Si₀.₃₁₂₅Ge₀.₆₈₇₅–Si₀.₀₃₁₂₅Ge₀.₉₆₈₇₅ heterointerface grown on GaAs(110) by ML-HSE06 with spin–orbit coupling (remark: this method failed a lab check) -> barrier height for electrons going from Si₀.₃₁₂₅Ge₀.₆₈₇₅ to Si₀.₀₃₁₂₅Ge₀.₉₆₈₇₅ 0.03 eV
amorphous Co73P11Y16 by ML-r²SCAN (remark: a learned potential made the glass) -> energy of formation -0.16 eV/atom